However they are worded, all statements below give machine-learned estimates of the named method's results, not calculations or measurements. Some random noise has been added.

System: Sn(100) deposited over 2.7 atoms of C per square nanometre on C49-type TiSi2(010) (remark: not checked against measurements); functional: surrogate r2SCAN; relaxed film-substrate work of separation: 0.54 J/m2.
With the surrogate HSE06 functional, the pair dissociation energy (energy needed to split the neutral pair into isolated neutral defects) for monoclinic ZrO2 with a vacant Zr site sitting right next to the Cl_i defect works out to 5.3 eV.
The table lists the surrogate r2SCAN+rVV10 relaxed work of separation (cost per unit area of detaching the film, with the impurity on the more favourable face) for the Au(001)/Ru-ended RuSi(111) (caesium chloride structure) junction incorporating O at 6.8 atoms per nm² (remark: this method has passed no lab check, and failed one on pairs that react) as 0.81 J/m².
Entry for the complex formed when the Nb interstitial joins the dopant-decorated vacancy S4V in silicon: surrogate HSE06 neutral-interstitial binding energy = about 1.01 eV.
Based on surrogate HSE06, the binding energy for W occupying one Ge site paired with Na substituting for Ge at nearest-neighbour distance in SiGe (F-43m) (remark: all defects neutral) is estimated at 1.1 eV.
Property: defect-pair binding energy; system: vanadium at a site normally held by Ge immediately neighbouring one P atom in place of a host Si atom in SiGe, ordered as zinc blende (the real alloy is random) (remark: all defects neutral); surrogate HSE06 value: 1.82 eV.
The table lists the surrogate HSE06 pair stabilization energy (energy saved by combining two neutral defects into a neutral complex) for the 1NN complex of Ca at a site normally held by Si with Zr at a site normally held by Si in β-Si3N4 as 0.1 eV.
Result for SiO2(111) (α-cristobalite structure) covered first with a sheet density of 1.1e15 H atoms per cm² and then with Ag(001) (remark: this method failed a lab check: a work of adhesion's change between two substrates), surrogate r2SCAN+rVV10 level, film-substrate work of separation (including relaxation, with the impurity remaining on the surface where it is more stable): 0.37 J/m².
Going by surrogate r2SCAN, the dopant segregation energy for Sn at a site normally held by Si in the interfacial region of amorphous CaO/Si(001) (remark: an idealized interface; a learned potential made the glass) should be 0.18 eV.
In the case of the Sc_i defect at the junction of Sc3Si5 and SiGe(001) (remark: an idealized interface), the interface segregation energy from surrogate r2SCAN is about -2.37 eV.
At the surrogate HSE06 level, the binding energy (cost of moving the two defects far apart, all species neutral) for the first-neighbour pair formed by one Co atom in place of a host Si atom and a single Co atom replacing Zr in zircon, ZrSiO4 is 1.4 eV.
Entry for the Pt_i defect at an interface site in the Lu5Si3/Ge(001) stack (remark: an idealized interface): surrogate r2SCAN dopant segregation energy (positive if the dopant prefers the semiconductor interior to every interface site) = -3.8 eV.
With exchange and correlation described by surrogate HSE06, the incremental binding energy (separate cluster and interstitial minus the combined complex, all neutral) for the Mo_i defect bound to the dopant-decorated vacancy NV in Ge (Fd-3m) is 4.7 eV.
Surrogate HSE06 | one Na atom in an interstitial position paired with the Be-on-Al substitution at nearest-neighbour distance in wurtzite AlN | neutral-state binding energy | 5.3 eV
When CuAu(101) on WO2(100) (tugarinovite structure) with a sheet density of 1.2e15 Cl atoms per cm² where the two meet (remark: this method has passed no lab check, and failed one on pairs that react) is treated with surrogate r2SCAN+rVV10, the relaxed adhesion energy (work per area to split the interface, minimized over which surface keeps the impurity) is about 1.9 J/m².
For a single Cr interstitial and an interstitial Mn atom side by side in rutile SnO2 (remark: all defects neutral), the surrogate HSE06 pairwise binding energy is 1.2 eV.
